## ScIn3O3(11-22) slab (space group P31m, #157)
ML-DFT-r2SCAN results
surface energy: 0.42 J/m2

## Ra2P2Se6 (space group R-3, #148)
ML-r²SCAN+rVV10 results
heat of formation: -1.11 eV/atom

## Al2Si8C7N3 (space group R-3m)
ML-DFT-r2SCAN results
predicted electronic band gap: 0.00 eV

## Sr3Ag4Sb (space group P-4, #81)
ML-PBEsol + SOC results
resistivity ρ at 300 K: 68 μΩ-cm

## MgZn4S4Se (space group Imm2, #44), N incorporated on the S sublattice
ML-DFT-HSE06 results
remark: further charges may be stable
(0/-1) level relative to the valence band maximum: 0.42 eV

## amorphous Ni44La28Ge19Fe9 oxide
ML-r²SCAN+rVV10 results
remark: a learned potential made the glass
formation energy E_f: -2.40 eV/atom

## Ti3PN2(10-11) slab (space group P63/mmc, #194)
ML-DFT-r2SCAN results
surface energy: 1.64 J/m2

## Rb4Nb2Ag2SeS7 (space group C2/c, #15)
ML-HSEsol results
predicted electronic band gap: 2.88 eV

## a-Ga40Si15C32N13 (ρ = 2.394 g/cm³)
ML-r²SCAN+rVV10 results
remark: a learned potential made the glass
formation energy E_f: 0.05 eV/atom

## Pm-3m CoAl(110) on Fm-3m ThN(100)
ML-r²SCAN+rVV10 results
remark: this method failed a lab check
ideal work of separation: 2.53 J/m2

## aluminum, isolated Cu solute atom
ML-DFT-r2SCAN results
heat of solution ΔH_sol from the pure element: -0.09 eV

## PrOBr(001) (P4/nmm) on ZnIn2Te4(100) (I-4)
ML-r²SCAN+rVV10 results
remark: this method failed a lab check
ideal work of separation: 0.13 J/m2

## amorphous Sr79Si18Y3 oxide
an ML model of a learned potential results
specific mass: 4.17 g/cm³

## Dy3Y2Se7(001) slab (space group C2/m, #12)
ML-DFT-r2SCAN results
surface energy: 0.57 J/m2

## CuZnAuO4 (space group Imma)
ML-DFT-r2SCAN results
predicted electronic band gap: 0.16 eV

## Sr7W16BiO48 (space group P1)
ML-DFT-HSE06 results
heat of formation: -2.23 eV/atom

## BaMg11(101) slab (space group I41/amd, #141)
ML-DFT-r2SCAN results
vacuum work function: 3.34 eV

## NiTe2–monolayer PtTe2 interface
ML-r²SCAN+rVV10 results
unrelaxed W_sep: 0.40 J/m2

## sodium monophosphide (space group P212121, #19), O incorporated on the P sublattice
ML-DFT-HSE06 results
remark: further charges may be stable
(0/-1) level relative to the valence band maximum: 0.77 eV

## a-Ge6Si21As18Se55
ML-r²SCAN+rVV10 results
remark: a learned potential made the glass
formation energy E_f: -0.24 eV/atom

## Ag(100) (Fm-3m) on TbN(100) (Fm-3m)
ML-r²SCAN+rVV10 results
remark: this method failed a lab check
ideal work of separation: 1.18 J/m2

## SrCaMnTiO6 (space group P4mm)
ML-r²SCAN+U+rVV10 results
predicted electronic band gap: 1.26 eV

## junction between PbTiO3 and LaScO3 (substrate: SrTiO3(001))
an ML model of a dielectric-dependent hybrid + SOC results
remark: this method failed a lab check
valence band offset (first layer relative to the second layer): 1.06 eV

## ZrNb2Si(131) slab (space group Cmcm, #63)
ML-DFT-r2SCAN results
surface energy: 2.26 J/m2